# Values estimated by a neural network (not simulated directly)

formula	space group	case	theory	remark	result
amorphous Ti79B14Mg7 oxide	-	-	ML-r²SCAN+rVV10	a learned potential made the glass	density 3.66 g/cc
Ba2SrPoOs2S6O3	#12	-	ML-HSE06, on the structure from r²SCAN+U+rVV10	-	electronic part of the relative permittivity (εel) 7.51
SrPb2SnTe4	#123	-	ML-r²SCAN+rVV10	-	mh 0.128 mₑ
AuGa2 deposited on Ge(110)	-	-	ML-r²SCAN with HSE06 band edges	this method failed a lab check	Schottky barrier height for electrons 0.69 eV
KTaO2F	#152	(10-12) face	ML-r2SCAN meta-GGA	-	electron work function 2.73 eV
amorphous Si-La-B-Al-O-N (cation ratio Si:La:B:Al = 64:24:9:3, N/(N+O) = 0.41)	-	-	ML-r2SCAN meta-GGA	a learned potential made the glass	static relative permittivity 11.1
Rb4Co4NiPd2CO15	#12	-	ML-r²SCAN+U	-	mh 9.7 mₑ
BiB2O4Br	#145	-	ML-r2SCAN meta-GGA	-	static relative permittivity 14.9
Ca6Sb2PI3	C2/m	-	ML-r²SCAN+rVV10	-	mh 0.98 mₑ
ScNi2Sb	#194	(0001) face	ML-RPBE	-	energy of adsorption of CO (GGA-RPBE) -1.77 eV
MnTi(BO3)2	#148	(0001) face, from the bulk band edges	ML-HSE06 hybrid DFT	-	E_vac − E_VBM 5.45 eV
Ra6Te3Se2S	#12	-	ML-r²SCAN+rVV10	-	heat of formation -2.13 eV per atom
ZrZn	#74	(211) face	ML-r2SCAN meta-GGA	-	surface energy 1.81 J m⁻²
Mn16Si15Se45(CSe3)	#1	(-111) face	ML-r²SCAN+U	-	surface energy 0.21 J m⁻²
LaPd3 deposited on ZnO(10-10)	-	-	ML-r²SCAN with HSE06 band edges	this method failed a lab check	Schottky barrier height for electrons -0.31 eV
Bi2O2S	#139	(114) face, from the bulk band edges	ML-r2SCAN meta-GGA	-	E_vac − E_VBM 5.04 eV
ZnSnMoO6	I213	-	ML-HSE06 hybrid DFT	-	predicted band gap Eg 3.61 eV
amorphous WGeAlOx (W:Ge:Al = 45:34:21)	-	-	ML-r²SCAN+rVV10	a learned potential made the glass	Young modulus 42.5 GPa
a-Al2O3 with an InSi3 metal gate	-	-	ML-r2SCAN meta-GGA	a learned potential made the glass	work of adhesion Wad for rigid separation 1.16 J m⁻²
Y4HfV6Te17Au2	#115	-	ML-r2SCAN meta-GGA	-	bulk modulus 51.8 GPa
Ba2MgGa2	#71	-	ML-r2SCAN meta-GGA	-	heat of formation -0.35 eV per atom
NiPtO3	Pbca	-	ML-r2SCAN meta-GGA	-	G 85 GPa
KSb5O12	#160	-	ML-HSE06, on the structure from r²SCAN	-	electronic part of the relative permittivity (εel) 3.44
V(YF4)2	#12	-	ML-HSE06 hybrid DFT	-	electronic part of the relative permittivity (εel) 2.31
CuS2	Pa-3	-	ML-r2SCAN meta-GGA	without LO-TO splitting	highest optical phonon frequency at Γ 486 cm⁻¹
Hf3Pt4Bi4	#121	(101) face	ML-r2SCAN meta-GGA	-	surface energy 1.21 J m⁻²
K3Np2FeO9	P-3m1	-	ML-r²SCAN+U+rVV10 and HSE06	-	electronic part of the relative permittivity (εel) 5.00
Cmmm BiTi8O7(010) on I41/a AgTcO4(001)	-	-	ML-r²SCAN+rVV10	this method failed a lab check	work per unit area to separate the interface into two free surfaces 2.74 J m⁻²
CuGaTe2	#122	interstitial H	an ML model of the study of a defect (r²SCAN, against HSE06's band edges)	further charges may be stable	defect formation energy at mid-gap under the most favorable growth conditions 1.92 eV
RaGdCuO2(BO3)	#100	-	ML-r²SCAN+U	-	G 62 GPa
amorphous La–Ir–H (71 at.% La, 24 at.% Ir and 5 at.% H, ρ = 2.582 g/cm³)	-	-	ML-r2SCAN meta-GGA	a learned potential made the glass	static relative permittivity 18.0
Mn3CrTe4	#164	-	ML-r²SCAN+rVV10	-	free-carrier plasma frequency 1.34 eV